## amorphous As–Te–Se (6 at.% As, 10 at.% Te and 84 at.% Se)
ML-r2SCAN+rVV10 results
remark: a learned potential made the glass
Young's modulus (Y): 12.8 GPa

## YSnGe₂ [No. 5]
ML-DFT-LDA results
K0: 78 GPa

## Ba₂Nb₂O₇ [No. 58]
ML-r²SCAN results
mh: 3.4 mₑ

## Li8Mn3Hf4O15 [P21]
ML-r2SCAN+U results
K0: 107 GPa

## Cu₂CaSnTe₃Se [No. 8]
ML-HSE results
estimated Eg: 1.06 eV

## amorphous Ti–Ge–Si (42 at.% Ti, 29 at.% Ge and 29 at.% Si)
ML-r2SCAN+rVV10 results
remark: a learned potential made the glass
Young's modulus (Y): 127 GPa

## Bi (0001)/Zr-terminated orthorhombic perovskite-structured SrZrO₃ (010)
ML-r2SCAN+rVV10 results
remark: this method failed a lab check
work of separation W_sep: 0.43 J/m^2

## Rb₂LiTlAs₂ [No. 72]
ML-r2SCAN+rVV10 results
mh: 0.76 mₑ

## AlPO₄ (101̄0)/InP (110) heterojunction
ML-r2SCAN+rVV10 with HSE06 band edges results
valence band step from InP to AlPO₄: -4.87 eV

## amorphous BHfSiOx (B:Hf:Si = 47:42:11)
ML-r2SCAN+rVV10 results
remark: a learned potential made the glass
Young's modulus (Y): 83 GPa

## Al₈GeSb₆Te [No. 214]
ML-r²SCAN results
K0: 54 GPa

## amorphous ZnGaGeWOx (Zn:Ga:Ge:W = 30:27:22:21)
ML-r2SCAN with HSE06's shift results
remark: a learned potential made the glass; this method failed a lab check
estimated Tauc-plot optical bandgap: 4.18 eV

## KAuGeS₃ [No. 14], Ge_K, in the growth regime where the defect forms most readily
ML-r2SCAN+rVV10 with HSE06 band edges results
remark: further charges may be stable
ΔHf (EF = E_VBM + Eg/2): 1.56 eV

## GaN covered by a-B₀.₇Ge₀.₃O₁.₆₅
ML-r2SCAN with hybrid band edges results
remark: a learned potential made the glass; this method failed a lab check
electron injection barrier: 3.12 eV

## Ca₄Al₁₅In₄B₃O₃₇ [No. 36], (041) face
ML-r2SCAN+rVV10 results
surface energy: 1.64 J/m^2

## Al3In2Ga10N15 [R3]
ML-HSE06 with spin-orbit coupling where it matters, averaged at 300 K, over all directions results
HSE06 mean hole effective mass mh*: 1.46 mₑ

## FeHf on amorphous Al2O3
ML-r²SCAN results
remark: a learned potential made the glass
unrelaxed Wad: 3.19 J/m^2

## In₀.₅₆₂₅Al₀.₁₈₇₅Ga₀.₂₅As₀.₇₅Sb₀.₂₅/AlₓGa₁₋ₓSb (x = 0.0625) heterojunction (substrate: InAs(001))
ML-HSE06 + spin-orbit coupling results
remark: this method failed a lab check
valence band step from Al₀.₀₆₂₅Ga₀.₉₃₇₅Sb to In₀.₅₆₂₅Al₀.₁₈₇₅Ga₀.₂₅As₀.₇₅Sb₀.₂₅: -0.41 eV

## triclinic HfZrO₄ (001) [baddeleyite (001)]/tetragonal ZrO₂ (101) heterojunction
ML-r2SCAN+rVV10 with HSE06 band edges results
valence band step from ZrO₂ to HfZrO₄: 0.22 eV

## Bi₂Te₂S₂O₇ [No. 19], O_S, in the growth regime where the defect forms most readily
ML-r2SCAN+rVV10 with HSE06 band edges results
remark: further charges may be stable
ΔHf (EF = E_VBM + Eg/2): 1.50 eV

## Hf₃B₂ [No. 127], (211) face
ML-r²SCAN results
work function φ: 3.69 eV

## crystalline Ti3MoN4 on amorphous HfO2
ML-r²SCAN results
remark: a learned potential made the glass; this method failed a lab check
EWF: 3.76 eV

## Cs₂DyYSe₄ [No. 164]
ML-r2SCAN+rVV10 results
electron band mass: 0.52 mₑ

## amorphous Si45Mo37La18 oxide
ML-r2SCAN+rVV10 results
remark: a learned potential made the glass
ρ: 4.11 g/cm³

## a-SiO₂/a-HfO₂ interface with W–Eu oxide interlayer (cation ratio 75:25)
ML-r²SCAN results
remark: a learned potential made the glass; this method failed a lab check; the HfO2 is largely crystalline
ΔVth: -0.247 V

## ZnCrOF₅ [No. 1]
ML-r2SCAN+U results
mh: 11.7 mₑ

## Sr₃PoO₆ [No. 14], neutral V_Po, Po-rich conditions
ML-r²SCAN results
energy of formation: 8.72 eV

## amorphous Si84B16 oxynitride with 40% N
ML-r2SCAN+rVV10 results
remark: a learned potential made the glass
formation energy per atom: -2.04 eV/atom

## Bi (0001)/Zr-terminated orthorhombic perovskite-structured SrZrO₃ (101)
ML-r2SCAN+rVV10 with HSE06 band edges results
ΦBn: 2.61 eV

## Ti₃GeC [No. 62]
ML-r²SCAN results
estimated Eg: 0.00 eV

## SrCaAuSb [P4/nmm]
ML-r²SCAN results
r2SCAN electronic dielectric constant: 20.2

## amorphous Hf28Sb17Se45Te10
ML-r2SCAN with HSE06's shift results
remark: a learned potential made the glass; this method failed a lab check
estimated Tauc-plot optical bandgap: 1.59 eV